Approximate values from a learned model (not first-principles results).

compound & symmetry & functional & specific heat at constant volume at 298 K [J/(g K)] \\
\hline
triclinic BaCuCr2O8 & #2 & ML-r2SCAN+U & 0.510 \\
orthorhombic YFe6Pb6 & #71 & ML-r2SCAN & 0.189 \\